Machine-learning estimates for possibly hypothetical materials (not calculations)

With ML-HSE06, we obtain for Pd$_{2}$CuAu [R3m] a predicted energy gap of 0.00 eV.
Calculations on Fr$_{3}$Mn$_{3}$In$_{2}$FeF$_{18}$ [P1] with ML-HSE06 yield a predicted energy gap of 2.51 eV.
With ML-HSE06, we obtain for CaLaHOCl$_{2}$ [P4/nmm] a predicted energy gap of 5.04 eV.
With ML-DD-r²SCANH with spin-orbit coupling, we obtain for MgAgP [F-43m] a predicted energy gap of 0.78 eV.
With ML-HSE06, we obtain for Fr$_{3}$HSe$_{2}$O$_{8}$ [C2/c] a predicted energy gap of 5.68 eV.
Calculations on MgNb$_{4}$NiO$_{12}$ [P-1] with ML-HSE06 yield a predicted energy gap of 4.18 eV.
Calculations on AsTeS$_{2}$ [P1] with ML-HSE06 yield a predicted energy gap of 1.61 eV.
With ML-HSE06, we obtain for PdRhVSe$_{4}$ [Imma] a predicted energy gap of 0.00 eV.
With ML-HSE06, we obtain for Rb$_{2}$PdPtS$_{3}$ [Fmmm] a predicted energy gap of 1.96 eV.
Calculations on RhNbF$_{8}$ [P-1] with ML-HSE06 yield a predicted energy gap of 3.42 eV.
With ML-HSE06, we obtain for NaBiHf$_{2}$O$_{6}$ [R3] a predicted energy gap of 4.69 eV.
Calculations on NaWO$_{2}$(PO$_{4}$) [P2$_{1}$/c] with ML-HSE06 yield a predicted energy gap of 4.95 eV.
With ML-GW (G0W0@r²SCAN), we obtain for SbO(VO4) [C2/c] a predicted energy gap of 4.24 eV.
Calculations on PbAg$_{2}$SnSe$_{4}$ [P-42m] with ML-HSE06 yield a predicted energy gap of 0.66 eV.
Calculations on CeOsPN [P4/nmm] with ML-HSE06 yield a predicted energy gap of 0.00 eV.
With ML-GW (G0W0@HSE06), we obtain for MgGa$_{3}$Te$_{8}$Br$_{12}$ [P1] a predicted energy gap of 2.16 eV.
Calculations on GeSnTe$_{3}$ [P2$_{1}$/c] with ML-G0W0 with spin-orbit coupling yield a predicted energy gap of 0.93 eV.
With ML-HSE06, we obtain for Zr$_{7}$Cr(BeO$_{3}$)$_{6}$ [P-1] a predicted energy gap of 1.53 eV.
Calculations on AgPd$_{3}$F$_{9}$ [C2/c] with ML-HSE06 yield a predicted energy gap of 1.04 eV.
With ML-HSE06, we obtain for Li$_{8}$Np$_{7}$AtO$_{28}$ [P2$_{1}$/c] a predicted energy gap of 2.07 eV.
With an ML model of an optimally tuned hybrid with spin-orbit coupling, we obtain for Cs$_{2}$Ta$_{3}$IO$_{12}$ [P4$_{3}$32] a predicted energy gap of 4.82 eV.
With ML-HSE06, we obtain for C$_{6}$H$_{10}$O$_{5}$ [C2] a predicted energy gap of 6.53 eV.
With ML-HSE06, we obtain for RbReOF$_{6}$ [P2$_{1}$/c] a predicted energy gap of 5.10 eV.
With ML-PBE0, we obtain for Sr$_{3}$Ga$_{8}$Bi$_{2}$B$_{6}$O$_{27}$ [P2$_{1}$/m] a predicted energy gap of 5.93 eV.